Crystal; Symmetry; Method; Density [g/cm³]
Ag3GaSnS5; I4mm, No. 107; ML-r²SCAN+rVV10; 5.04
CaCuSb; F-43m, No. 216; ML-r²SCAN+rVV10; 5.45
Tl2MgSnS4; I-42m; ML-r2SCAN; 5.45
BaAcO2Br; I4mm; ML-r2SCAN; 6.22
ScRuAu2; P4/mmm, No. 123; ML-r2SCAN; 13.6
La2Ni2Au3; C2/m, No. 12; ML-r2SCAN; 11.5
Ca3CoB7; Cmcm, No. 63; ML-r2SCAN; 3.31
MgAs2O6; Pbcn, No. 60; ML-r²SCAN+U+rVV10; 5.20
GaHf2TaO8; I-42m, No. 121; ML-r2SCAN; 9.4
La3Y4Ag; P4/mmm, No. 123; ML-r2SCAN; 5.59
SZnSc3; I4mm, No. 107; ML-r2SCAN; 3.90
BiCuBr4; C2/c, No. 15; ML-r²SCAN+rVV10; 5.29
HfIrAl; Ibam, No. 72; ML-r2SCAN; 13.1
Li4CuAgSb2; I-42d, No. 122; ML-r²SCAN+rVV10; 5.40
BaGa4O7; C2/c, No. 15; ML-r2SCAN; 5.01
C16H28FeN10O10; P-1, No. 2; ML-r²SCAN+rVV10; 1.67
Mg2Pd5LaS2; P-3m1, No. 164; ML-r2SCAN; 7.18
C4H10Co2Cs2O12P4; P21/c, No. 14; ML-r²SCAN+rVV10; 3.25
Ba4SeO7; P63mc, No. 186; ML-r2SCAN; 5.94
Y2ScPt2; P4/mbm, No. 127; ML-r2SCAN; 9.2
MgPtSn4; I4/mcm, No. 140; ML-r2SCAN; 8.23
Sr6TaSn9S14; R3, No. 146; ML-r²SCAN+rVV10; 4.58
Zr3TiC4; Pm-3m, No. 221; ML-r2SCAN; 6.19
ZrTaZn3Ni; Amm2, No. 38; ML-r2SCAN; 9.6